Machine-learning estimates, not calculations

With estimated HSE, we obtain for the Nᵢ–C(O) pair in hexagonal La₂O₃ (remark: shallow levels aren't counted) a (0/-) charge transition level above the VBM of 3.47 eV. Calculations on P on N's site next to Sc on B's site in h-BN (P63/mmc) with ML-estimated HSE (remark: shallow levels aren't counted) yield a (4+/3+) charge transition level above the VBM of 0.06 eV. Calculations on the Ta(B)–Cl(As) pair in c-BAs with ML-predicted HSE (remark: shallow levels aren't counted) yield a (+/0) charge transition level below the CBM of 0.69 eV. With ML-estimated r²SCAN, we obtain for Ga interstitial migration in CaF₂ (No. 225) (fluorite-type, +1 charge state) a migration barrier of 1.19 eV. Calculations on the Mg(Hf)–Cd(Zr) pair in ordered Hf₀.₅Zr₀.₅O₂ (No. 7) (ordered alloy structure) with ML-HSE yield a binding energy of the complex (energy cost of separating the pair) for neutral pair from neutral constituents of 1.22 eV. Calculations on a defect pair of interstitial vanadium and an As antisite on the Ga site in zincblende GaAs (No. 216) with ML-estimated HSE yield a binding energy of the complex (energy cost of separating the pair) for As(Ga)[0] + vanadiumᵢ[+] → (As(Ga)–vanadiumᵢ)[+] of 0.97 eV. With estimated HSE, we obtain for the Va(Si)–Br(C) pair in 4H-SiC (No. 186) (remark: shallow levels aren't counted) a (0/-) charge transition level above the VBM of 2.01 eV. Calculations on the Liᵢ–Sn(C) pair in diamond (C) with surrogate HSE yield a binding energy of the complex (energy cost of separating the pair) for Sn(C)[0] + Liᵢ[-] → (Sn(C)–Liᵢ)[-] of 2.39 eV. Calculations on the Feᵢ–Va(In) pair in bixbyite In₂O₃ (No. 206) with ML-estimated HSE (remark: shallow levels aren't counted) yield a (+/-) charge transition level below the CBM of 0.91 eV. Calculations on the Si(Be)–O(Be) pair in wurtzite BeO (No. 186) with ML-estimated HSE (remark: shallow levels aren't counted) yield a (3-/4-) charge transition level above the VBM of 8.6 eV. Calculations on As on O's site next to Ge on Ga's site in beta-Ga2O3 (C2/m) with ML-predicted HSE (remark: shallow levels aren't counted) yield a (2+/+) charge transition level above the VBM of 1.9 eV. Calculations on the Beᵢ–Ba(Zn) pair in cubic ZnSe with ML-HSE yield a binding energy of the complex (energy cost of separating the pair) for Ba(Zn)[0] + Beᵢ[0] → (Ba(Zn)–Beᵢ)[0] of 0.16 eV. With ML-estimated r²SCAN, we obtain for In interstitial migration in HfO₂ (No. 14) (monoclinic, +1 charge state) a migration barrier of 2.2 eV. Calculations on Zr migration by the interstitial mechanism in TiO2 (I41/amd) (anatase, charge +2) with surrogate r²SCAN yield a migration barrier of 1.34 eV. Calculations on Ga on Zr's site next to a vacancy of Zr in monoclinic ZrO2 (P21/c) with ML-predicted HSE (remark: shallow levels aren't counted) yield a (+/0) charge transition level above the VBM of 0.7 eV. Calculations on the Nᵢ–Mg(Sr) pair in tetragonal TiSrO₃ with ML-estimated HSE yield a binding energy of the complex (energy cost of separating the pair) for EF = Ev + Eg/2 of 0.51 eV. Calculations on La migration by the interstitial mechanism in Si (Fd-3m) (diamond-cubic, charge +1) with ML-estimated r²SCAN yield a migration barrier of 1.41 eV. With surrogate HSE, we obtain for the Clᵢ–Ti(Ga) pair in zincblende GaP (No. 216) (remark: shallow levels aren't counted) a (+/0) charge transition level above the VBM of 0.85 eV. Calculations on the Cᵢ–Al(Zn) pair in wurtzite ZnO with ML-estimated HSE (remark: shallow levels aren't counted) yield a (3+/2+) charge transition level above the VBM of 0.52 eV. Calculations on interstitial F next to interstitial Ga in wurtzite GaN (P63mc) with surrogate HSE (remark: shallow levels aren't counted) yield a (2+/0) charge transition level above the VBM of 2.57 eV. With ML-HSE, we obtain for the S(O)–C(O) pair in rutile GeO₂ (No. 136) (remark: shallow levels aren't counted) a (4+/2+) charge transition level below the CBM of 2.48 eV. Calculations on C interstitial migration in Al₂O₃ (No. 12) (θ-phase, +4 charge state) with surrogate r²SCAN yield a migration barrier of 1.67 eV. Calculations on the As(Si)–Al(Si) pair in zircon-type HfSiO₄ with ML-estimated HSE yield a binding energy of the complex (energy cost of separating the pair) for Al(Si)[-] + As(Si)[3-] → (Al(Si)–As(Si))[4-] of -0.79 eV. Calculations on Lu migration by the vacancy mechanism in GaSb (F-43m) (zinc-blende, on Ga's site, paired with a vacancy of Ga, charge +3) with ML-estimated HSE yield a migration barrier of 1.93 eV.